interface between scandium trialuminide (111) and wurtzite-structured zinc oxide (11−20) | ML-r²SCAN+rVV10 (remark: this method failed a lab check) | work of separation 1.76 J/m²
Ca2InSbO6 [Pmmn] | ML-r²SCAN | bulk modulus 154 GPa